{"compound": "triclinic C9H12N4Ni4Te", "space_group": "P-1", "method": "ML-r²SCAN+rVV10", "electron band mass [m0]": 5.5}
{"compound": "monoclinic Na9Mg4ZnCl3O8", "space_group": "Pm", "method": "ML-HSE", "estimated energy band gap [eV]": 3.97}
{"compound": "trigonal CaZnF4", "space_group": "P-3", "method": "ML-r²SCAN", "B0 [GPa]": 81}
{"compound": "nickel monophosphide/aluminum arsenide (110) metal-semiconductor junction", "method": "ML-r²SCAN", "specific interfacial energy [J m-2]": 1.22}
{"compound": "amorphous Zr54La19Al17Ti10 oxynitride with 31% N", "method": "ML-r²SCAN", "remark": "a learned potential made the glass", "DC dielectric constant": 24.2}
{"compound": "rhombohedral CrIr2O6", "space_group": "R32", "method": "ML-r²SCAN", "shear modulus of elasticity [GPa]": 120}
{"compound": "cubic Nb", "space_group": "Im-3m", "system": "dilute Ca impurity", "method": "ML-r²SCAN", "heat of solution ΔH_sol from the pure element [eV]": 2.32}
{"compound": "VCr4SiPdRh3", "space_group": "I4/mmm", "method": "ML-r²SCAN", "B0 [GPa]": 174}
{"compound": "Ga0.875In0.125As/GaP0.3125As0.6875 heterojunction, (110) orientation, at the in-plane lattice constant of GaAs", "method": "ML-HSE06 + SOC", "remark": "this method failed a lab check", "conduction band offset Ec(GaAs0.6875P0.3125) − Ec(In0.125Ga0.875As) [eV]": 0.21}
{"compound": "monoclinic C8H6Cl3NO", "space_group": "Pc", "method": "ML-PBE0", "optical permittivity ε_opt": 2.66}
{"compound": "scandium (0001)/1L tungsten diselenide", "method": "ML-r²SCAN+rVV10", "Wad (unrelaxed) [J m-2]": 1.82}
{"compound": "KLi2As", "space_group": "Pmmn", "system": "(011) surface", "method": "ML-r²SCAN", "E_vac − E_VBM [eV]": 2.76}
{"compound": "trigonal Ti3TaW8", "space_group": "P-3m1", "method": "ML-r²SCAN", "electron-phonon resistivity at 300 K [μΩ cm]": 10.5}
{"compound": "rhombohedral Ga8O13", "space_group": "R-3", "method": "ML-r²SCAN+rVV10", "B0 [GPa]": 214}
{"compound": "hexagonal Y3CuGeSe7", "space_group": "P63", "system": "migration of the copper vacancy, ion charge: 1, path: the easiest", "method": "ML-r²SCAN+rVV10 on a learned potential's paths", "migration barrier Em [eV]": 0.62}
{"compound": "triclinic K2Rb2Pu3N6O26", "space_group": "P-1", "method": "ML-r²SCAN", "effective mass of a hole (m*h) [m0]": 34}
{"compound": "amorphous SiO2-SrO-Ta2O5 (molar ratio 87.8:10.2:2)", "method": "ML-HSE", "remark": "a learned potential made the glass", "estimated band gap (tail states included) [eV]": 5.44}
{"compound": "rhombohedral Mg16CrAl12", "space_group": "R3m", "method": "ML-r²SCAN", "plasma frequency [eV]": 3.30}
{"compound": "Al0.125Ga0.875As0.625Sb0.375/In0.1875Al0.0625Ga0.75Sb heterojunction, (001) orientation, at the in-plane lattice constant of InP", "method": "ML-HSE06 + SOC", "remark": "this method failed a lab check", "valence band offset Ev(Al0.125Ga0.875As0.625Sb0.375) − Ev(In0.1875Al0.0625Ga0.75Sb) [eV]": -0.58}
{"compound": "a-Ga0.17Ge0.31Te0.36Se0.16", "method": "ML-r²SCAN with HSE06's shift", "remark": "a learned potential made the glass; this method failed a lab check", "estimated Tauc gap energy ET [eV]": 0.69}
{"compound": "monoclinic Si2BiTe6", "space_group": "C2/c", "method": "ML-r²SCAN+rVV10", "shear modulus of elasticity [GPa]": 9.5}
{"compound": "amorphous Sb80Al20 oxide", "method": "ML-r²SCAN", "remark": "a learned potential made the glass", "ΔE_form [eV per atom]": -2.01}
{"compound": "CuZn (110) coating on rock salt-type calcium oxide (001)", "method": "ML-r²SCAN+rVV10 with HSE06 band edges", "barrier height ΦBn [eV]": 2.93}
{"compound": "tetragonal double perovskite Ba2HoTaO6", "system": "temp. 300 K", "method": "ML-r²SCAN", "isotope-pure lattice thermal conductivity (LTC) [W/m·K]": 2.25}
{"compound": "trigonal Li2Mn4O9", "space_group": "P-3c1", "method": "ML-r²SCANh", "static dielectric constant ε0": 16.0}
{"compound": "BaCaLiF7", "space_group": "P21/c", "method": "ML-r²SCAN", "electron band mass [m0]": 16.8}
{"compound": "orthorhombic AlZnSn3AsSeS9", "space_group": "P212121", "system": "temperature: 300", "method": "ML-r²SCAN+rVV10", "κL (avg., isotopically pure, 300 K, r2SCAN-BTE) [W/m·K]": 0.73}
{"compound": "tetragonal FeAgNI", "space_group": "P4/nmm", "method": "ML-r²SCAN+rVV10", "formation energy from the elements [eV per atom]": -0.02}
{"compound": "In0.6875Al0.3125As0.875P0.125/GaSb0.625As0.375 heterojunction, (001) orientation, at the in-plane lattice constant of GaAs", "method": "ML-HSE06 + SOC", "remark": "this method failed a lab check", "valence band offset Ev(In0.6875Al0.3125As0.875P0.125) − Ev(GaAs0.375Sb0.625) [eV]": -0.78}
{"compound": "hexagonal Zr3MoN5", "space_group": "P63/mcm", "method": "ML-r²SCAN", "B0 [GPa]": 248}
{"compound": "cubic TiTaVO7", "space_group": "P213", "system": "(210) surface", "method": "ML-r²SCAN", "E_vac − E_VBM [eV]": 7.77}
{"compound": "rhombohedral CaSi(BO3)2", "space_group": "R-3", "system": "point defect Li(Ca), optimal growth conditions for forming the defect", "method": "ML-r²SCAN with HSE06 band edges", "remark": "further charges may be stable", "ΔHf (EF = E_VBM + Eg/2) [eV]": 0.02}